Surrogate-model predictions

compound; case; method; binding energy Eb ((Be_i-Cr_i)[5+] formed from Be_i[2+] + Cr_i[3+], > 0 is attractive) [eV]
rutile (titanium dioxide); Be–Cr complex (Be_i–Cr_i); ML-estimated HSE06; -0.09